Calculated results with some random noise added

When a V_Si vacancy beside a N_C substitution in 4H-SiC is calculated with approximate HSE06 (remark: N_C–v_Si can rearrange into a lower defect), the 0/-1 ionization level above the VBM is 1.43 eV.

When F on O's site next to interstitial H in cubic Y2O3 is calculated with approximate HSE06, the transition level above valence band (-1/-2) is 5.79 eV.